Neural-network predictions for known or invented materials.

| compound | space group | method | refractive index at long wavelengths |
|---|---|---|---|
| orthorhombic Na2As2S6 | Immm | ML-r2SCAN+rVV10 shifted to the HSE06 gap | 2.26 |
| trigonal MoGaZn2O5 | P3m1 | ML-r2SCAN+U shifted to the HSE06 gap | 2.06 |
| monoclinic Pb2AgNbF10 | Pc | ML-r2SCAN shifted to the HSE06 gap | 1.73 |
| orthorhombic MgV2O5Cu | Pbam | ML-r2SCAN+U shifted to the HSE06 gap | 2.51 |